Machine-learning estimates, not calculations

With ML-r²SCAN+rVV10, we obtain for I-4 ZnAl2Te4(100) on P4/nmm AgLaOS(102) a W_sep of 0.35 J/m2.
With ML-r²SCAN+rVV10, we obtain for a Pt(100) (Fm-3m)/SrY2O4(001) (Pnma) stack (remark: this method failed a lab check: work of separation) a W_sep of 1.77 J/m2.
With ML-r²SCAN+rVV10, we obtain for a Ni3B(001) (Pnma)/Li(100) (Im-3m) stack a W_sep of 2.78 J/m2.
With ML-r²SCAN+rVV10, we obtain for Zr-terminated SrZrO3(101) covered by La(111) (remark: this method failed a lab check: a work of adhesion's change between two substrates) a W_sep of 1.71 J/m2.
With ML-r²SCAN+rVV10, we obtain for a NdB6(111) (Pm-3m)/TiNiSn(110) (F-43m) stack (remark: this method failed a lab check: work of separation) a W_sep of 2.27 J/m2.
With ML-r²SCAN+rVV10, we obtain for a VRh3(110) (Pm-3m)/Fe2B(001) (I4/mcm) stack a W_sep of 5.35 J/m2.
With ML-r²SCAN+rVV10, we obtain for a MgAl2Se4(0001) (R-3m)/PbTiO3(100) (Pm-3m) stack a W_sep of 0.34 J/m2.
With ML-r²SCAN+rVV10, we obtain for an AgScO2(01-12) (R-3m)/SrZnO2(101) (Pnma) stack a W_sep of 1.32 J/m2.
With ML-r²SCAN+rVV10, we obtain for a Pd(100) (Fm-3m)/Bi(0001) (R-3m) stack a W_sep of 2.12 J/m2.
With ML-r²SCAN+rVV10, we obtain for a Ru(0001) (P63/mmc)/K2PtCl4(201) (P4/mmm) stack (remark: this method failed a lab check: work of separation) a W_sep of 0.55 J/m2.
Calculations on a ScAl3(110) (Pm-3m)/IrF3(10-14) (R-3c) stack with ML-r²SCAN+rVV10 (remark: this method failed a lab check: work of separation) yield a W_sep of 4.25 J/m2.
With ML-r²SCAN+rVV10, we obtain for a SrTl(110) (Pm-3m)/TaC(100) (Fm-3m) stack a W_sep of 1.29 J/m2.
With ML-r²SCAN+rVV10, we obtain for a CuGaS2(103) (I-42d)/ScNbO4(110) (P2/c) stack a W_sep of 0.61 J/m2.
With ML-r²SCAN+rVV10, we obtain for a FeSi(100) (P213)/PrOCl(001) (P4/nmm) stack a W_sep of 0.58 J/m2.
Calculations on an Al(111) (Fm-3m)/HfB12(110) (Fm-3m) stack with ML-r²SCAN+rVV10 yield a W_sep of 2.86 J/m2.
Calculations on a Pd3S(001) (Cmcm)/Hf2N2S(01-11) (P-3m1) stack with ML-r²SCAN+rVV10 (remark: this method failed a lab check: work of separation) yield a W_sep of 1.6 J/m2.
With ML-r²SCAN+rVV10, we obtain for a LaPb3(110) (Pm-3m)/PrOI(001) (P4/nmm) stack (remark: this method failed a lab check: work of separation) a W_sep of 0.32 J/m2.
Calculations on Fddd BaAu2P4(011) on P21/m PbTi3O7(001) with ML-r²SCAN+rVV10 yield a W_sep of 0.97 J/m2.
With ML-r²SCAN+rVV10, we obtain for F-43m ZnTe(111)A on P3121 Se(10-10) a W_sep of 0.27 J/m2.
With ML-r²SCAN+rVV10, we obtain for Fm-3m Au(100) on Fm-3m ZrC(100) a W_sep of 2.45 J/m2.
Calculations on a Sc3InN(110) (Pm-3m)/La3TaO7(001) (Cmcm) stack with ML-r²SCAN+rVV10 (remark: this method failed a lab check: work of separation) yield a W_sep of 1.87 J/m2.
With ML-r²SCAN+rVV10, we obtain for a LiPd(10-10) (P-6m2)/RbLuSe2(10-14) (R-3m) stack (remark: this method failed a lab check: work of separation) a W_sep of 1.2 J/m2.
Calculations on a V3Sn(100) (Pm-3n)/HoS(100) (Fm-3m) stack with ML-r²SCAN+rVV10 yield a W_sep of 1.93 J/m2.
Calculations on a Ta(110) (Im-3m)/BiTaO4(010) (Pnna) stack with ML-r²SCAN+rVV10 (remark: this method failed a lab check: work of separation) yield a W_sep of 1.79 J/m2.